Surrogate-model predictions for possibly hypothetical materials:

* Sc3InS6 (Cmc21, orthorhombic): ML-r2SCAN+rVV10 modulus of elasticity in shear 32 GPa
* Ba3Cu2O4F2 (I4/mmm): ML-r2SCAN meta-GGA modulus of elasticity in shear 43 GPa
* CsPd2As2 (C2/m): ML-r2SCAN meta-GGA modulus of elasticity in shear 15 GPa
* La2Ir2Ge2Mg (C2/m, monoclinic): ML-r2SCAN meta-GGA modulus of elasticity in shear 39 GPa
* TiAlGa2 (Cmcm): ML-r2SCAN meta-GGA modulus of elasticity in shear 73 GPa
* Ca4SnO6 (Cmce): ML-r2SCAN meta-GGA modulus of elasticity in shear 57 GPa
* Y8Te4PdPt (Pn-3m): ML-r2SCAN+rVV10 modulus of elasticity in shear 34 GPa
* Ba2AgNb3 (Fmmm, orthorhombic): ML-r2SCAN meta-GGA modulus of elasticity in shear 14 GPa
* La3BiO (Pm-3m, cubic): ML-r2SCAN+rVV10 modulus of elasticity in shear 29 GPa
* CaThRhSi2 (Amm2): ML-r2SCAN meta-GGA modulus of elasticity in shear 46 GPa
* Hg2Hf7O16 (R-3): ML-r2SCAN meta-GGA modulus of elasticity in shear 74 GPa
* InFeGe2C (Cmcm): ML-GGA-PBEsol modulus of elasticity in shear 48 GPa
* Pt8Al (I4/mmm, tetragonal): ML-r2SCAN meta-GGA modulus of elasticity in shear 75 GPa
* Fe4Zn3Si (I4/mmm): ML-r2SCAN meta-GGA modulus of elasticity in shear 58 GPa
* AgScW2O8 (P2/c): ML-r2SCAN meta-GGA modulus of elasticity in shear 41 GPa
* PbSc2S4 (Pnma, orthorhombic): ML-r2SCAN meta-GGA modulus of elasticity in shear 36 GPa